ML estimates for possibly hypothetical materials (not first-principles results).

tetragonal BaLa2P2 (No. 127) was studied in ML-r2SCAN+rVV10, where its plasma frequency equals 1.84 eV.